monolayer BiOI/AuAl2 (111) by ML-r²SCAN+rVV10 with HSE06 band edges (remark: this method failed a lab check) -> electron barrier -0.55 eV